Machine-learning estimates, not calculations

Calculations on a Ta (110) coating on TaSi₂ (101̄1) (C40 type) with ML-r2SCAN+rVV10 (remark: this method has passed no lab check, and failed one on pairs that react) yield an interfacial cleavage energy of 4.27 J m⁻².

With ML-r2SCAN+rVV10, we obtain for Fm-3m Pt(111) on R-3m KLaTe2(0001) (remark: this method failed a lab check: work of separation) a work of separation (WoS) of 0.47 J m⁻².

With ML-r2SCAN+rVV10, we obtain for a NiAl (110) coating on ZrC (110) (rock salt type) (remark: this method has passed no lab check, and failed one on pairs that react) an interfacial cleavage energy of 3.51 J m⁻².

Calculations on cubic NaF (100) on an anti-Ruddlesden–Popper Ca₄Bi₂O (001) substrate with ML-r2SCAN+rVV10 yield a work of separation (WoS) of 0.6 J m⁻².